# Neural-network predictions for real and hypothetical materials (not simulated directly)

ML-r²SCAN+rVV10 run on tetragonal PbIn2F4 [I4/mmm] finished: me* = 0.4 m0
ML-r2SCAN meta-GGA run on CsK2YV2O8 [P-3m1] finished: me* = 1.6 m0
ML-r2SCAN meta-GGA run on triclinic (H3O)AsF6 [P-1] finished: me* = 0.8 m0
ML-r²SCAN, without spin-orbit coupling, over all directions run on Ba3C4Te [C2/m] finished: me* = 0.6 m0